# Learned estimates of DFT results for known or invented materials

According to ML-r²SCAN with hybrid band edges, the Nd₀.₉Nb₀.₁O₁.₆–GaN interface (remark: a learned potential made the glass; this method failed a lab check; 4f levels left out) has an electron barrier of 1.5 eV.